{"compound": "Zr9AgPd4Rh6", "space_group": "Immm", "method": "ML-r2SCAN meta-GGA", "SOC-corrected cohesive energy [eV per atom]": 5.77}
{"compound": "P3RbThTi", "space_group": "No. 11", "method": "ML-HSEsol", "predicted minimum direct band gap [eV]": 0.96}
{"compound": "O3PaSr", "space_group": "No. 74", "method": "ML-r2SCAN meta-GGA", "predicted Eg^SOC [eV]": 0.12}
{"compound": "Ag3Mo4", "space_group": "No. 187", "method": "ML-r2SCAN meta-GGA", "reflectance at a wavelength of 450 nm [%]": 61.1}
{"compound": "CuSSeY", "space_group": "No. 156", "system": "calculated at 300 K", "method": "ML-r2SCAN meta-GGA", "phonon thermal conductivity κph in grains of size 100 nm [W m-1 K-1]": 1.98}
{"compound": "Bi2CaRh2", "space_group": "No. 129", "method": "ML-r2SCAN meta-GGA", "width of the photon-energy range with hyperbolic dispersion [eV]": 0.000}
{"compound": "Ba2Cu2O8TiZr", "space_group": "No. 139", "method": "ML-r2SCAN meta-GGA", "electronic polarizability [Å³ per formula unit]": 25.6}
{"compound": "MoNa4O40Ti24W", "space_group": "No. 160", "method": "ML-r2SCAN meta-GGA", "ρ0λ along the best axis [×10⁻¹⁶ Ω m²]": 71}
{"compound": "Al2CaNi2Sc", "space_group": "No. 164", "method": "ML-r2SCAN meta-GGA", "minimum plasma energy ħω_p [eV]": 2.92}
{"compound": "Pd2Au2Zn3", "space_group": "C2/m", "method": "ML-r2SCAN meta-GGA", "minimum plasma energy ħω_p [eV]": 6.39}
{"compound": "Ga6Ni5", "space_group": "No. 71", "method": "ML-r2SCAN meta-GGA", "Re(ε) at 633 nm": -2.1}
{"compound": "Pt2Rh2W", "space_group": "No. 12", "method": "ML-r2SCAN meta-GGA", "interband contribution to ε2 at 1.5 eV": 46.2}
{"compound": "HHfNaO2", "space_group": "No. 57", "method": "ML-r2SCAN + SOC", "spin splitting of the conduction band [meV]": 0.0}
{"compound": "BaPt5Si12", "space_group": "Pbcn", "method": "ML-r2SCAN meta-GGA", "solar absorptivity of the opaque material [%]": 49.1}
{"compound": "Ni2P5O16", "space_group": "P2/c", "method": "ML-r2SCAN+U", "interband contribution to ε2 at 1.5 eV": 1.73}
{"compound": "Fd-3m ZrW2(100) on Aem2 Ta3S2(010)", "method": "ML-r2SCAN+rVV10", "V_CPD [eV]": -0.99}
{"compound": "F16Ge6Ti", "space_group": "No. 15", "method": "ML-r2SCAN+rVV10", "elastic modulus c11 [GPa]": 32}
{"compound": "Rb3Mn2H9", "space_group": "R-3c", "method": "ML-HSE06 hybrid DFT", "predicted minimum direct band gap [eV]": 2.37}
{"compound": "MoSi2(001) (I4/mmm) with a Mg(0001) (P6_3/mmc) overlayer", "method": "ML-r2SCAN+rVV10", "closest atomic contact across the interface [Å]": 2.61}
{"compound": "O7Si2Sr3", "space_group": "No. 46", "method": "ML-r2SCAN meta-GGA", "maximum e31,f of a clamped film [C/m²]": 0.315}
{"compound": "BiF6W", "space_group": "No. 148", "method": "ML-r2SCAN+U", "predicted hydrostatic deformation potential of the lowest direct gap (dE/d ln V) [eV]": -0.20}
{"compound": "P42/mnm IrO2(100) on Cmce LaOS(201)", "method": "ML-r2SCAN+rVV10 with HSE06 band edges", "remark": "this method failed a lab check", "p-type barrier height [eV]": 0.39}
{"compound": "amorphous Nb oxynitride with 11% N", "method": "ML-r2SCAN+rVV10", "remark": "a learned potential made the glass", "average cation coordination": 5.53}
{"compound": "Cu3Ni8Sc", "space_group": "No. 156", "method": "ML-r2SCAN meta-GGA", "spin polarization ratio at the Fermi level [%]": -52}
{"compound": "ScSnTe2", "space_group": "I4/mcm", "method": "ML-r2SCAN+rVV10", "interband contribution to ε2 at 1 eV": 8.7}
{"compound": "BiGe3In4Pd8", "space_group": "No. 123", "method": "ML-r2SCAN meta-GGA", "minimum plasma energy ħω_p [eV]": 4.84}
{"compound": "Al2BaBi2O7", "space_group": "No. 155", "method": "ML-r2SCAN meta-GGA", "pressure derivative of the band gap [meV/GPa]": -39}
{"compound": "Ba2Si25Ir5Pb3", "space_group": "Pm", "method": "ML-r2SCAN meta-GGA", "lowest of the three principal unscreened plasma energies [eV]": 1.34}
{"compound": "Al2As3CuInSe", "space_group": "No. 25", "method": "ML-HSE06 hybrid DFT", "predicted Eg^SOC [eV]": 0.05}
{"compound": "AgAl5", "space_group": "No. 123", "method": "ML-r2SCAN meta-GGA", "lowest of the three principal unscreened plasma energies [eV]": 8.64}
{"compound": "Al3Cs3KLi5O9", "space_group": "No. 15", "method": "ML-r2SCAN meta-GGA", "vibrational free energy at 1000 K [meV per atom]": -236}
{"compound": "Bi2LaNi3O7", "space_group": "No. 1", "method": "ML-r2SCAN shifted to the HSE06 gap", "maximum theoretical PV efficiency for a 0.5-micrometer-thick absorber (direct absorption only) [%]": 23.8}